Estimates for ideal, clean interfaces

the cubic Ba3SnO(100)/tetragonal NbGa3(001) interface was studied in estimated r2SCAN+rVV10, where its interfacial work of separation equals 1.77 J/m². Within estimated r2SCAN+rVV10, the hexagonal Nd(0001)/orthorhombic Cu3Sn(021) interface is found to have an interfacial work of separation of 2.41 J/m². Within estimated r2SCAN+rVV10, Fm-3m Pt(111) on Im-3m Na(110) is found to have an interfacial work of separation of 2.13 J/m². the cubic TaN(100)/tetragonal FePt(100) interface was studied in estimated r2SCAN+rVV10, where its interfacial work of separation equals 3.17 J/m². Within estimated r2SCAN+rVV10, the Sc(0001)–B-terminated NbB2(0001) interface (remark: this method has passed no lab check, and failed one on pairs that react) is found to have an interfacial work of separation of 6.57 J/m². Within estimated r2SCAN+rVV10, the cubic Nb(110)/trigonal CaCd2Sb2(0001) interface (remark: this method failed a lab check: work of separation) is found to have an interfacial work of separation of 1.94 J/m². Pm-3m FeNi3(111) on Fm-3m Co(100) was studied in estimated r2SCAN+rVV10, where its interfacial work of separation equals 4.59 J/m². the orthorhombic SrSn(010)/orthorhombic Ca2SiO4(100) interface was studied in estimated r2SCAN+rVV10 (remark: this method failed a lab check: work of separation), where its interfacial work of separation equals 0.98 J/m². P-3m1 Ag2F(10-10) on Pm-3m Ti3AlC(110) was studied in estimated r2SCAN+rVV10, where its interfacial work of separation equals 4.08 J/m². the trigonal PtTe2(0001)/trigonal Zr5Te6(11-20) interface was studied in estimated r2SCAN+rVV10, where its interfacial work of separation equals 0.89 J/m². the cubic ZrW2(111)/hexagonal NdGa2(0001) interface was studied in estimated r2SCAN+rVV10, where its interfacial work of separation equals 3.89 J/m². Within estimated r2SCAN+rVV10, Pm-3n Nb3Au(110) on Cmc21 Gd3GaO6(110) (remark: this method failed a lab check: work of separation) is found to have an interfacial work of separation of 2.84 J/m². Pnma Cr3C(011) on Fd-3m SrPd2(100) was studied in estimated r2SCAN+rVV10, where its interfacial work of separation equals 2.95 J/m². Within estimated r2SCAN+rVV10, the tetragonal TmOI(001)/orthorhombic AlInN2(110) [wurtzite (10-10)] interface is found to have an interfacial work of separation of 0.41 J/m². Within estimated r2SCAN+rVV10, the cubic TaIr3(100)/tetragonal SrMoO4(101) interface (remark: this method failed a lab check: work of separation) is found to have an interfacial work of separation of 0.97 J/m². Within estimated r2SCAN+rVV10, the cubic RbCl(110)/rhombohedral FeBO3(10-11) interface is found to have an interfacial work of separation of 0.48 J/m². Within estimated r2SCAN+rVV10, the cubic NdZn(111)/tetragonal AuI(001) interface (remark: this method failed a lab check: work of separation) is found to have an interfacial work of separation of 1.78 J/m². Within estimated r2SCAN+rVV10, the cubic VN(100)/tetragonal SrS2(112) interface (remark: this method failed a lab check: work of separation) is found to have an interfacial work of separation of 1.01 J/m². Within estimated r2SCAN+rVV10, the hexagonal La(0001)/cubic ZrIr3(111) interface is found to have an interfacial work of separation of 3.65 J/m². C2/c Pd5B2(100) on P63/mmc PtSn(10-10) was studied in estimated r2SCAN+rVV10, where its interfacial work of separation equals 2.48 J/m². the monoclinic Cu2SnS3(010)/orthorhombic BaSiN2(010) interface was studied in estimated r2SCAN+rVV10, where its interfacial work of separation equals 0.72 J/m². Within estimated r2SCAN+rVV10, the cubic LuIr2(110)/tetragonal CuInSe2(101) interface (remark: this method failed a lab check: work of separation) is found to have an interfacial work of separation of 2.12 J/m². Within estimated r2SCAN+rVV10, Fd-3m LiZn(100) on R-3m RbSmO2(0001) (remark: this method failed a lab check: work of separation) is found to have an interfacial work of separation of 0.33 J/m². Within estimated r2SCAN+rVV10, the cubic MgAu(100)/cubic LuMg(100) interface is found to have an interfacial work of separation of 3.48 J/m².